ML-r2SCAN predicts that melt-quenched amorphous Zr–La–Hf–O (15.4 at.% Zr, 10.5 at.% La, 9.1 at.% Hf and 64.9 at.% O) (remark: a learned potential made the glass) has a static dielectric constant of 23.2.
ML-r2SCAN gives Rh₃Pt₂Ga₂ (space group No. 12) a heat of formation of -0.40 eV per atom.
ML-r2SCAN gives a V₃Si/InGaAs₂ (001) Schottky contact an interfacial energy σ of 0.78 J/m2.
ML-r²SCAN+rVV10 with HSE06 band edges gives the MgO (100) [Fm3̄m]/Cu₂ZnGeTe₄ (100) [I4̄] interface a valence band offset ΔEv (positive if lower in Cu₂ZnGeTe₄) of -1.42 eV.
ML-r²SCAN+rVV10 predicts that K₃NpO₄(OH)₂·6H₂O (space group No. 15) has an effective mass of holes of 22.8 mₑ.
ML-r2SCAN gives GdCo₃Al₉ (space group No. 155) a shear modulus μ of 88 GPa.
ML-r²SCAN+rVV10 gives I4/mcm SrS2(112) on Fm-3m Mg2Sn(110), fit 2 (remark: this method failed a lab check) an ideal work of separation of 1.08 J/m2.
ML-r²SCAN+rVV10 with HSE06 band edges gives R-3m RbLuS2(10-11) on R-3c LaAlO3(01-12) a valence band offset ΔEv (positive if lower in LaAlO₃) of 0.69 eV.
ML-r²SCAN+rVV10 predicts that melt-quenched amorphous VGaSeS (atomic ratio V:Ga:Se:S = 24:5:8:63) (remark: a learned potential made the glass) has a modulus of elasticity of 28.2 GPa.
ML-r²SCAN+rVV10 predicts that Ir (111) on top of Y₂Si₂O₇ (110) (remark: this method failed a lab check) has an ideal work of separation of 1.14 J/m2.
ML-r2SCAN gives a PdPb₂/Ga₂AsP (001) Schottky contact an interfacial energy σ of 0.75 J/m2.
ML-r2SCAN predicts that the KBa₂P₅O₁₅(010) surface (space group No. 7) (from the bulk band edges) has an ionization potential (IP) of 7.75 eV.
ML-r2SCAN predicts that Pd and La on each other's sites in LaPd3Sn2 (space group C2/m) (charge: 0) has an antisite pair formation energy (nearby sites) of 2.78 eV.
ML-HSE06 on a learned potential's paths gives interstitial Ag (Agᵢ) diffusion in Ag₃C (space group No. 221) (ion charge: 1, path: the easiest) a migration energy of 0.19 eV.
ML-r²SCAN+rVV10 predicts that an isolated Se solute atom in Bi (space group No. 166) has a solution enthalpy referenced to the pure solute element of -0.08 eV.
ML-r²SCAN with HSE06 band edges gives La_Ca in BaCa₂MgSi₂O₈ (space group No. 147) (in the growth that favours it most) (remark: further charges may be stable) a formation energy ΔEf with the Fermi level at the center of the bandgap of -0.46 eV.
ML-r2SCAN gives Lu₃MgAl₃Ge₂ (space group No. 189) an estimated band gap of 0.00 eV.
ML-r²SCAN+rVV10 with HSE06 band edges gives the Xe (110) [Fm3̄m]/InAs (110) [F4̄3m] interface, coincidence cell 2 a valence band offset ΔEv (positive if lower in InAs) of -3.26 eV.
an ML model of a learned potential predicts that melt-quenched amorphous GeTeSeS (atomic ratio Ge:Te:Se:S = 25:19:24:32) has a volumetric mass density of 3.71 g cm⁻³.
ML-r2SCAN gives SrCaAl2Ti2N6 (space group P1) a static dielectric constant of 15.7.
an ML model of a learned potential gives melt-quenched amorphous Si₂₉.₁Mg₆.₄O₆₄.₅ a volumetric mass density of 2.28 g cm⁻³.
ML-r²SCAN+rVV10 predicts that NaIn₂Ga (space group No. 62) has a heat of formation of -0.15 eV per atom.
ML-r2SCAN predicts that CoPd₃Se (space group No. 4) (remark: without LO-TO splitting) has a highest optical phonon frequency at Γ of 248 cm⁻¹.
ML-r²SCAN+rVV10 predicts that melt-quenched amorphous Sn–Zn–Ga–O (14.7 at.% Sn, 12.7 at.% Zn, 12.3 at.% Ga and 60.4 at.% O) (remark: a learned potential made the glass) has an energy of formation of -1.78 eV per atom.